| compound | space group | case | method | remark | result |
|---|---|---|---|---|---|
| CaYbI4 | Pccn, No. 56 | - | ML-r²SCAN+rVV10 | - | effective hole mass 48 m₀ |
| Sc2CrCo4Ge2 | P4/mmm | - | ML-r2SCAN meta-GGA | - | resistivity ρ at 300 K 52 uOhm cm |
| InGaAs (50% In)/In0.25Al0.5625Ga0.1875As heterojunction on GaSb(110) | - | - | ML-HSE06 with spin–orbit coupling | this method failed a lab check | band offset CBM(In0.25Al0.5625Ga0.1875As) − CBM(In0.5Ga0.5As) 0.53 eV |
| CuZnS2 | Pnma | (001) surface | ML-r2SCAN meta-GGA | - | γ_surf 0.39 J m-2 |
| Fe2OsAl | P4_2/mmc, No. 131 | - | ML-r2SCAN meta-GGA | - | estimated electronic band gap 0.00 eV |
| Sc4Cu4BiP4 | P6_3/mmc, No. 194 | - | ML-r²SCAN+rVV10 | - | enthalpy of formation -0.97 eV per atom |
| Y6Mg23Au | Fm-3m, No. 225 | - | ML-r2SCAN meta-GGA | - | bulk modulus 44.0 GPa |
| ZnRh3B3 | Pnma | - | ML-r2SCAN meta-GGA | - | shear modulus 83 GPa |